ML estimates for real and hypothetical materials

When the As vacancy (V<sub>As</sub>) in calcium cadmium arsenide CaCd<sub>2</sub>As<sub>2</sub> (P-3m1) (in the growth environment that most promotes this defect) is calculated with ML-r2SCAN with HSE06 band edges (remark: further charges may be stable), the formation energy (charge +2, Fermi level at VBM) is 1.24 eV.